Rough figures, taken from calculations and perturbed at random.

Our approximate DFT-r2SCAN estimate of the unrelaxed Wad for a film of crystalline NbTiN2 on Al2O3, with 2 interfacial O atoms per nm² (remark: a learned potential made the glass) is about 3.1 J/m2.
Using approximate r2SCAN+rVV10, we find that the work per unit area to rigidly separate the interface for the MoSe2 monolayer/TiS2 interface is about 0.3 J/m2.
With exchange and correlation described by approximate DFT-r2SCAN, the unrelaxed Wad for a film of crystalline TaTi on Al2O3, with 7 interfacial O atoms per nm² (remark: a learned potential made the glass) is 1.63 J/m2.
For the unrelaxed Wad for AlW on amorphous ZrO2 (remark: a learned potential made the glass), the approximate DFT-r2SCAN value is about 2.39 J/m2.
The short answer is that the approximate r2SCAN+rVV10 work per unit area to rigidly separate the interface for the MoSi2N4 monolayer/Nb (100) interface is about 1.28 J/m2.
For reference, the approximate r2SCAN+rVV10 work per unit area to rigidly separate the interface for the MoS2 monolayer/Cu (100) interface is 1.18 J/m2.
In the approximate r2SCAN+rVV10 description of the SnS2 monolayer/Sb (01-12) interface, the work per unit area to rigidly separate the interface is about 0.23 J/m2.
Entry for monolayer BiOBr on TiS2: approximate r2SCAN+rVV10 work per unit area to rigidly separate the interface = 0.05 J/m2.
The unrelaxed Wad obtained with approximate DFT-r2SCAN for a film of crystalline Ni3Ir on HfO2, with 2 interfacial O atoms per nm² (remark: a learned potential made the glass) is 2.28 J/m2.
The approximate DFT-r2SCAN value of the unrelaxed Wad for a film of crystalline HfTaN2 on HfSiO4, with 7 interfacial O atoms per nm² (remark: a learned potential made the glass) is about 3.0 J/m2.
For the unrelaxed Wad of a film of crystalline HfTa on HfO2, with 2 interfacial O atoms per nm² (remark: a learned potential made the glass), approximate DFT-r2SCAN yields 4.02 J/m2.
